{"formula": "Er3Co2Pt4", "sg": "P4/mmm", "case": "(102) face", "xc": "ML-r²SCAN", "surface formation energy [J/m²]": 1.6}
{"formula": "Cs6Rb2Dy3HoF20", "sg": "Pnma", "xc": "ML-r²SCAN", "incompressibility [GPa]": 34}
{"formula": "ordered Al1.5In0.5Te3", "sg": "F222", "case": "(102) face", "xc": "ML-PBEsol", "ionisation energy [eV]": 5.4}
{"formula": "SrSn3Se4", "sg": "R-3m", "xc": "an ML model of a calculation of effective masses (r²SCAN on HSE06+D3's structure, without spin-orbit coupling)", "average effective mass of holes [m_0]": 0.16}
{"formula": "Hf3Fe2Rh", "sg": "P4/mmm", "case": "(103) face", "xc": "ML-RPBE", "RPBE adsorption energy of Cl [eV]": -2.2}
{"formula": "Hf-terminated orthorhombic perovskite-structured strontium hafnate (010) with a bismuth(0001) overlayer", "xc": "ML-r²SCAN+rVV10", "remark": "this method failed a lab check", "interfacial work of separation [J/m²]": 0.4}
{"formula": "calcium fluoride (111) grown on cesium fluoride (100)", "xc": "ML-r²SCAN+rVV10", "remark": "this method failed a lab check", "interfacial work of separation [J/m²]": 0.3}
{"formula": "Ca7Hf5Zr2Sb2P12", "sg": "R-3m", "xc": "ML-PBEsol", "predicted band gap [eV]": 0.0}
{"formula": "magnesium", "sg": "P63/mmc", "case": "single manganese impurity atom", "xc": "ML-r²SCAN", "solution energy referenced to the solute's elemental chemical potential [eV]": 0.4}
{"formula": "C15H16NaSn3O3Te", "sg": "P-1", "xc": "ML-r²SCAN+rVV10", "hole effective mass [m_0]": 4}
{"formula": "Pd5Au3", "sg": "P4/mmm", "case": "(103) face", "xc": "ML-r²SCAN", "WF [eV]": 5.2}
{"formula": "alumina", "sg": "R-3c", "case": "Mg_Al, under the most favorable growth conditions for the defect", "xc": "ML-r²SCAN with HSE06 band edges", "remark": "further charges may be stable", "formation energy for EF in the middle of the band gap [eV]": -0.5}